ML estimates (not simulated directly)

When Na2Ba2(SO4)3 in P213 is calculated with ML-r2SCAN shifted to the HSE06 gap, the limiting efficiency of a 0.5-micrometre-thick solar cell based on the direct absorption spectrum is 0.0 %. When Ba2Ta5Al2GaO18 in P1 is calculated with ML-r2SCAN + spin-orbit coupling, the spin splitting of the conduction band is 17.5 meV. When AgRhSb in F-43m is calculated with ML-r²SCAN, the longitudinal wave velocity is 3.97 km/s. We ran ML-r2SCAN+rVV10 on Al3CdSnSbP4 in P-1 and found that its vibrational Helmholtz energy A_vib at 298 K is 2 meV atom⁻¹.